Estimates for ideal, clean interfaces

## BaCO₃(101)/Ba₄Sb₂O(001) interface
estimated r2SCAN+rVV10 results
ideal work of separation: 0.9 J/m2